Task: estimate the ML-r2SCAN+rVV10 result for a Re(0001)/YB6(111) stack (remark: this method failed a lab check).
Answer: work of separation 3.17 J/m²

Q: What does ML-r²SCAN give for the (11-23) TlPb6BiNiSi6O21 surface in #155?
A: The surface energy is 0.65 J/m².

Task: estimate the ML-r2SCAN+rVV10 with HSE06 band edges result for orthorhombic PbZrO3(001) contacted by hexagonal Cd(10-10) (remark: this method failed a lab check).
Answer: electron barrier 0.87 eV

Task: estimate the ML-r2SCAN+rVV10 result for amorphous Si0.4In0.33Zn0.27O1.565 (remark: a learned potential made the glass).
Answer: Young's modulus 85 GPa